Estimated by a model fitted to DFT

{"formula": "cubic Y2O3", "sg": "Ia-3", "case": "Be on Y's site next to interstitial F", "xc": "ML-HSE06", "binding energy (positive if they attract) (Fermi level at mid-gap) [eV]": 0.04}
{"formula": "AsGa", "case": "complex of Se substituting for As and Re substituting for Ga", "xc": "ML-predicted HSE06", "binding energy (positive if they attract) (Fermi level at mid-gap) [eV]": 0.3}
{"formula": "sinoite (N2OSi2)", "case": "complex of Ta substituting for Si and C substituting for N", "xc": "ML-estimated HSE06", "binding energy (positive if they attract) (C_N(-1) + Ta_Si(-1) → C_N–Ta_Si(-2)) [eV]": -0.64}
{"formula": "diamond-cubic Ge", "sg": "Fd-3m", "case": "C on Ge's site next to Te on Ge's site", "xc": "estimated HSE06", "binding energy (positive if they attract) (Fermi level at the conduction band's bottom) [eV]": 0.42}